Estimated by a model fitted to DFT

| Compound | Method | Remark | Result |
|---|---|---|---|
| Re (0001) bonded to Ga<sub>2</sub>O<sub>3</sub> (11−20) (corundum type) | ML-predicted r2SCAN+rVV10 | this method failed a lab check: a work of adhesion's change between two substrates | work of separation (WoS) 2.04 J m-2 |
| P213 CoSi(111) on P63mc AlN(0001)B | ML-predicted r2SCAN+rVV10 | this method failed a lab check: work of separation | work of interfacial separation 2.87 J m-2 |
| Nb<sub>3</sub>Si<sub>2</sub> (100)/PaIr<sub>3</sub> (111) interface | ML-predicted r2SCAN+rVV10 | - | work of interfacial separation 4.18 J m-2 |
| V (110) bonded to zircon-structured ScPO<sub>4</sub> (100) | ML-predicted r2SCAN+rVV10 | this method failed a lab check: a work of adhesion's change between two substrates | work of separation (WoS) 1.31 J m-2 |
| CuInO<sub>2</sub> (01-12)/BeO<sub>2</sub>H<sub>2</sub> (001) interface | ML-predicted r2SCAN+rVV10 | - | work of interfacial separation 0.82 J m-2 |
| CaTiO<sub>3</sub> (100)/InAs (110) interface | ML-predicted r2SCAN+rVV10 | - | work of interfacial separation 0.44 J m-2 |
| RbTmO<sub>2</sub> (0001)/Th<sub>3</sub>N<sub>4</sub> (0001) interface | ML-predicted r2SCAN+rVV10 | - | work of interfacial separation 0.32 J m-2 |
| V<sub>5</sub>Si<sub>3</sub> (100)/LaBi (100) interface | ML-predicted r2SCAN+rVV10 | - | work of interfacial separation 2.3 J m-2 |